Properties predicted by machine learning for real and hypothetical materials.

With ML-HSE06, we obtain for zirconium replacing aluminum (Zr_Al) in aluminium nitride (space group P63mc) (remark: further charges may be stable) a (0/1−) level relative to the valence band maximum of 5.31 eV.
Calculations on interstitial F in MgF2 (space group Pbcn) with ML-r2SCAN with HSE06 band edges (remark: further charges may be stable) yield a (0/1−) level relative to the valence band maximum of 3.47 eV.
With ML-r2SCAN+rVV10 with HSE06 band edges, we obtain for carbon replacing arsenic (C_As) in cadmium diarsenide (space group I4122) (remark: further charges may be stable) a (0/1−) level relative to the valence band maximum of 0.18 eV.
With ML-DD-RSH-CAM, we obtain for nickel replacing indium (Ni_In) in indium orthophosphate (space group Cmcm) (remark: further charges may be stable) a (0/1−) level relative to the valence band maximum of 1.94 eV.
With ML-HSE06, we obtain for potassium replacing barium (K_Ba) in Ba2OTe (space group P4/nmm) (remark: further charges may be stable) a (0/1−) level relative to the valence band maximum of 0.19 eV.
Calculations on Be vacancy in Cu2BeSnSe4 (space group I-4) with ML-r2SCAN+rVV10 with HSE06 band edges (remark: further charges may be stable) yield a (0/1−) level relative to the valence band maximum of 0.10 eV.
Calculations on an antimony vacancy (V_Sb) in Li3SbSe3 (space group R3c) with ML-HSE06 (remark: further charges may be stable) yield a (0/1−) level relative to the valence band maximum of 0.95 eV.
With ML-DD-RSH-CAM, we obtain for a copper vacancy (V_Cu) in Ca2CuZn2Bi3 (space group P63/mmc) (remark: further charges may be stable) a (0/1−) level relative to the valence band maximum of 0.00 eV.
Calculations on antisite tin on the bismuth sublattice (Sn_Bi) in Bi2SnZrO6 (space group C2) with ML-HSE06 (remark: further charges may be stable) yield a (0/1−) level relative to the valence band maximum of 0.90 eV.
With ML-HSE06, we obtain for gallium replacing germanium (Ga_Ge) in germanium(IV) oxide (space group P3121) (remark: further charges may be stable) a (0/1−) level relative to the valence band maximum of 1.52 eV.
With ML-HSE06, we obtain for a calcium vacancy (V_Ca) in Ca4Si2O7Br2 (space group P21/c) (remark: further charges may be stable) a (0/1−) level relative to the valence band maximum of 0.89 eV.
With ML-r2SCAN with HSE06 band edges, we obtain for N on P's site in Si3P4 (space group P-43m) (remark: further charges may be stable) a (0/1−) level relative to the valence band maximum of 1.24 eV.